Compound, Method, Remark, W_sep [J/m²]
Ga7Te10(01-12) covered by NbGa3(112), ML-r2SCAN+rVV10, this method failed a lab check, 1.15
hexagonal MoS2(0001) covered by Rh2P(100), ML-r2SCAN+rVV10, this method failed a lab check, 1.87
TaSi2(0001) covered by LuMg(111), ML-r2SCAN+rVV10, this method failed a lab check, 3.23
LaSn3(110) covered by ScRh3(110), ML-r2SCAN+rVV10, this method failed a lab check, 3.51
CdZnTe2(001) [zincblende (100)] covered by TiC(100), ML-r2SCAN+rVV10, this method failed a lab check, 0.67
Si(111) covered by HgI2(001), ML-r2SCAN+rVV10, this method failed a lab check, 1.14
BaSnF6(01-12) covered by HgCdTe2(001) [zincblende (100)], ML-r2SCAN+rVV10, this method failed a lab check, 0.22
"CuGaSe2(110) covered by NaO(0001), coincidence cell 3", ML-r2SCAN+rVV10, this method failed a lab check, 0.72
cubic La2O3(110) covered by Cu(100), ML-r2SCAN+rVV10, this method failed a lab check, 1.04
BaAgP(10-10) covered by YB6(111), ML-r2SCAN+rVV10, this method failed a lab check, 0.86
RuGe(100) covered by Sb2Te(0001), ML-r2SCAN+rVV10, this method failed a lab check, 1.50
rhombohedral Ga2S3(01-12) covered by KCl(100), ML-r2SCAN+rVV10, this method failed a lab check, 0.29
Sr3GeO(010) covered by TaS2(0001), ML-r2SCAN+rVV10, this method failed a lab check, 1.56
"Si(100) covered by Ba2NF(10-14), coincidence cell 2", ML-r2SCAN+rVV10, this method failed a lab check, 1.81
SnF3(111) covered by FeSe2(010), ML-r2SCAN+rVV10, this method failed a lab check, 0.49
"BaZrN2(001) covered by Sn(110), coincidence cell 2", ML-r2SCAN+rVV10, this method failed a lab check, 0.90